Machine-learning estimates

Task: estimate the ML-r2SCAN result for BeSi5C4N2 [P-4m2].
Answer: hole effective mass mh* in the (001) plane 0.60 m_e

Q: What does ML-r2SCAN give for Nb2SiN [#160]?
A: The reflectance at 550 nm is 54.8 %.

Q: What does ML-r2SCAN, of the electrons alone, at long wavelengths give for BaTi2F11 [#46]?
A: The linear birefringence is 0.152.

Task: estimate the ML-r2SCAN result for MgHf2Co3 [#71].
Answer: density 10.1 g/cm³

Q: What does ML-r2SCAN+rVV10 give for C9H15NO7S [#1]?
A: The lattice vibrational free energy at 600 K is 141 meV atom⁻¹.

Q: What does ML-r2SCAN give for Ag2BeSiTe4 [#121]?
A: The estimated smallest direct gap is 0.53 eV.

Task: estimate the ML-r2SCAN result for Na3AsSe3 [P213].
Answer: effective g33 along the optimum direction 26 mV m/N

Task: estimate the ML-r2SCAN result for GeScZn [#129].
Answer: lowest principal unscreened plasma frequency 3.10 eV

Task: estimate the ML-r2SCAN result for CePt9Au2 [#123].
Answer: ħω_p (max) 4.01 eV

Task: estimate the ML-r2SCAN result for Na2ZnSiO4 [Pc].
Answer: max. energy harvesting FoM 15.95 GPa

Q: What does ML-r2SCAN give for Pd3Al [#59]?
A: The bulk modulus (K) is 175 GPa.

Task: estimate the ML-r2SCAN+rVV10 result for TlCe2Te3 [#150].
Answer: density 6.80 g/cm³

Task: estimate the ML-r2SCAN+U result for LiSnMoF6 [#163].
Answer: magnetic moment 0.317 Bohr magnetons per atom

Q: What does ML-r2SCAN give for NaBH4 [Ama2]?
A: The second-order elastic constant C12 is 10 GPa.

Q: What does ML-r2SCAN shifted to the HSE06 gap give for BiSr3SbO6 [#167]?
A: The refractive index at a wavelength of 589 nm is 2.29.

Q: What does ML-HSE06 give for Si19H16F4Te [#2]?
A: The estimated band-gap energy (incl. SOC) is 2.55 eV.